Every entry in this file is a machine-learned estimate of what the listed functional would return, not a calculated or measured result. Some random noise has been added.

As for a substitutional zirconium atom complexed with the aluminum interstitial in elemental silicon-I, the binding energy of the complex (energy cost of separating the pair) for neutral defects with ML-predicted HSE06 comes out at 1.3 eV.
For a system consisting of a single Hf interstitial at the boundary between Ge(100) and a film of a-PrYO3 (remark: an idealized interface; a learned potential made the glass), the ML-predicted r²SCAN segregation energy (final minus initial energy as the dopant leaves the semiconductor interior for the best interface site) is -4.4 eV.
The relaxed adhesion energy (work per area to split the interface, minimized over which surface keeps the impurity) obtained with ML-predicted r²SCAN for Ta2O5(100) (B-type pentoxide type) covered first with 6.2e14 atoms/cm² of F and then with Ru(0001) (remark: not checked against measurements) is 0.93 J/m^2.
Density functional theory with ML-predicted HSE06 puts the pair binding energy (energy released on pairing) for neutral defects for Pdᵢ–Tiᵢ in baddeleyite (ZrO₂) at about 0.94 eV.
Note that the ML-predicted HSE06 binding energy for neutral pair from neutral constituents (isolated defects minus complex) for the Bi-P pair (Bi_Ge–P_O) in tetragonal germanium(IV) oxide is 2.7 eV.
System: the F adatom and the Mo adatom on neighbouring sites in single-layer MoTe2; functional: ML-predicted HSE06; pair binding energy (energy of the isolated neutral defects minus that of the neutral pair): 1.3 eV.
The ML-predicted r²SCAN+rVV10 result for the interfacial work of separation (both surfaces relaxed, impurity retained by the one that binds it more strongly) of In(101) in contact with ScPO4(100) (zircon type) across an interface containing C impurities at 7.9e14 cm⁻² (remark: this method failed a lab check: a work of adhesion's change between two substrates) is 0.45 J/m^2.
ML-predicted r²SCAN | an overlayer of W(110) on CaO(110) (rock salt type) with an amount of Zr equivalent to 0.33 ML at the buried interface (remark: not checked against measurements) | relaxed adhesion energy (work per area to split the interface, minimized over which surface keeps the impurity) | 2.34 J/m^2
With the ML-predicted r²SCAN functional, the interface segregation energy (referenced to the dopant inside the semiconductor, negative if the best interface site attracts it) for an interface between Mo3Ga (relaxed from COD 4003990) and Si(110) containing Na at an interstitial site (remark: an idealized interface) works out to -1.4 eV.
The predicted relaxed separation work (lower of the values for leaving the impurity on the film or on the substrate) for Fe(110) on NiGe(011) (MnP type) with an amount of S equivalent to 0.47 ML where the two meet (remark: not checked against measurements), using ML-predicted r²SCAN, is 0.84 J/m^2.
For Cd(0001) in contact with HfO2(110) (polar orthorhombic hafnia structure) across an interface containing 1.1e15 atoms/cm² of B (remark: this method failed a lab check: a work of adhesion's change between two substrates), the interfacial work of separation (both surfaces relaxed, impurity retained by the one that binds it more strongly) at the ML-predicted r²SCAN+rVV10 level of theory is 1.22 J/m^2.
Using ML-predicted HSE06, we find that the binding energy (positive if they attract) (between neutral defects) for the Hf_{i}-Y_{Ge} associate in diamond-cubic Ge is 2.6 eV.
